Values estimated by a neural network (not first-principles results):

At the ML-r2SCAN+rVV10 level, Pt(001) on Ta2C(01−11) (anti-CdI2 structure) (remark: this method failed a lab check) shows a metal–substrate work of adhesion Wa (not exceeding 2σ_metal) of 5.1 J/m². At the ML-r2SCAN+rVV10 level, the zirconium (0001)/hafnium nitride (110) interface (remark: this method failed a lab check) shows a metal–substrate work of adhesion Wa (not exceeding 2σ_metal) of 3.87 J/m².